| crystal | space group | method | electron effective mass [m0] |
|---|---|---|---|
| In2TiMoO8 | Cmmm | ML-r2SCAN meta-GGA | 0.99 |
| Sr₅GaHgAs₄P | No. 2 | ML-r2SCAN+rVV10 | 0.32 |
| Tl3Mn2Cl7 | I4/mmm | ML-r2SCAN+U+rVV10 | 0.71 |
| La₆ScAg₂Mo₃RuO₂₃ | No. 36 | ML-r2SCAN meta-GGA | 11.8 |
| Na4YNbTe2O12 | P1 | ML-r2SCAN meta-GGA | 0.75 |
| Sr₂V₂Co₂C₄O₁₇ | No. 9 | ML-r2SCAN+U | 11.7 |
| La3FeVS7 | P1 | ML-r2SCAN meta-GGA | 9.6 |
| La₂H₁₀C₉N₂O₃ | No. 19 | ML-r2SCAN+rVV10 | 7.6 |